Surrogate-model predictions

{"compound": "SiC (carborundum)", "space_group": "P63mc", "system": "Si-vacancy-assisted migration of Si-site vanadium, 4H, q = +1", "method": "surrogate r²SCAN", "migration barrier [eV]": 5.52}